Pnnm CaBr2(100) on P-6m2 GaSe(0001) | ML-r²SCAN+rVV10 (remark: this method failed a lab check) | work of separation: 0.12 J/m2
wolframite InNbO4(010)/cubic Ge(100) junction | ML-r²SCAN+rVV10 (remark: this method failed a lab check) | work of separation: 1.09 J/m2
orthorhombic GeS(001)/tetragonal AgAlSe2(101) junction | ML-r²SCAN+rVV10 (remark: this method failed a lab check) | work of separation: 0.40 J/m2
P4/mmm FePt(100) on Pnma NiSi(001) | ML-r²SCAN+rVV10 (remark: this method failed a lab check) | work of separation: 4.24 J/m2
tetragonal SnO(001)/orthorhombic SrBi2Ta2O9(110) junction | ML-r²SCAN+rVV10 (remark: this method failed a lab check) | work of separation: 0.36 J/m2
fcc Cu(100)/hexagonal WSe2(0001) junction | ML-r²SCAN+rVV10 (remark: this method failed a lab check) | work of separation: 0.87 J/m2
hexagonal Ru(0001)/tetragonal TeO2(100) junction | ML-r²SCAN+rVV10 (remark: this method failed a lab check) | work of separation: 1.48 J/m2
orthorhombic IrGe(001)/cubic BaS(100) junction | ML-r²SCAN+rVV10 (remark: this method failed a lab check) | work of separation: 0.88 J/m2
Fm-3m NbN(100) on I-43d Bi4Si3O12(100) | ML-r²SCAN+rVV10 (remark: this method failed a lab check) | work of separation: 1.33 J/m2
tetragonal NbP(001)/orthorhombic InVO4(011) junction | ML-r²SCAN+rVV10 (remark: this method failed a lab check) | work of separation: 2.73 J/m2
Fm-3m Pt(111) on R-3 MgPdF6(01-12) | ML-r²SCAN+rVV10 (remark: this method failed a lab check) | work of separation: 0.83 J/m2
Fm-3m Pt(110) on R3m NiS(11-20) | ML-r²SCAN+rVV10 (remark: this method failed a lab check) | work of separation: 2.62 J/m2
cubic TiN(100)/trigonal V6C5(0001) junction | ML-r²SCAN+rVV10 (remark: this method failed a lab check) | work of separation: 2.94 J/m2
InSe(0001) (P63/mmc)/trigonal Ge2Sb2Te5(0001) junction | ML-r²SCAN+rVV10 (remark: this method failed a lab check) | work of separation: 0.25 J/m2
trigonal Ni2In3(01-11)/InSe(0001) (P-6m2) junction | ML-r²SCAN+rVV10 (remark: this method failed a lab check) | work of separation: 0.44 J/m2
I-42m Cu2ZnGeS4(110) on Fd-3m C(110) | ML-r²SCAN+rVV10 (remark: this method failed a lab check) | work of separation: 1.49 J/m2
hexagonal LaCu2(10-11)/α-BiTaO4(010) junction | ML-r²SCAN+rVV10 (remark: this method failed a lab check) | work of separation: 2.22 J/m2
bcc Nb(110)/rhombohedral MoS2(0001) junction | ML-r²SCAN+rVV10 (remark: this method failed a lab check) | work of separation: 1.95 J/m2
orthorhombic InGaN2(110) [wurtzite (10-10)]/perovskite SrBiO3(010) junction | ML-r²SCAN+rVV10 (remark: this method failed a lab check) | work of separation: 1.98 J/m2
fcc Au(110)/cubic PbSe(100) junction | ML-r²SCAN+rVV10 (remark: this method failed a lab check) | work of separation: 1.12 J/m2
P-3m1 MgBr2(0001) on P6/mmm ThNi2(0001) | ML-r²SCAN+rVV10 (remark: this method failed a lab check) | work of separation: 0.37 J/m2
monoclinic Ni5Ge3(100)/monoclinic Y2SiO5(10-1) junction | ML-r²SCAN+rVV10 (remark: this method failed a lab check) | work of separation: 1.20 J/m2
hexagonal Ru(0001)/tetragonal Ba4As2O(001) junction | ML-r²SCAN+rVV10 (remark: this method failed a lab check) | work of separation: 1.46 J/m2
hexagonal Ti2AlC(0001)/orthorhombic YF3(010) junction | ML-r²SCAN+rVV10 (remark: this method failed a lab check) | work of separation: 1.08 J/m2